Estimates for ideal, clean interfaces

With ML-r2SCAN+rVV10, we obtain for Pnma GeS(001) on Fm-3m BaF2(110) a work of separation of 0.21 J/m².
Calculations on a NaCl-type NaI(100)/orthorhombic perovskite BaTiO3(100) junction with ML-r2SCAN+rVV10 yield a work of separation of 0.42 J/m².
Calculations on AgMg(110)/SrSnO3(001) with ML-r2SCAN+rVV10 (remark: this method failed a lab check: a work of adhesion's change between two substrates) yield a work of separation of 2.02 J/m².
Calculations on a CuAu-I-type MnPt(001)/cubic CdF2(111) junction with ML-r2SCAN+rVV10 (remark: this method failed a lab check: work of separation) yield a work of separation of 1.27 J/m².